- a-N$_2$O$_5$ on a MoS$_2$ monolayer substrate: ML-r2SCAN with hybrid band edges (remark: a learned potential made the glass; this method failed a lab check) conduction band offset (CBO, N$_2$O$_5$ relative to MoS$_2$) 1.62 eV
- MgCoGe$_2$O$_6$ (C2/c, #15): ML-DFT-r2SCAN (remark: without LO-TO splitting) top zone-centre optical mode 836 cm⁻¹